Estimates from a network trained on simulations for real and hypothetical materials (not first-principles results).

Calculations on W$_3$Co$_8$Ge [R3m] with ML-r2SCAN meta-GGA yield a plasma frequency of 2.29 eV.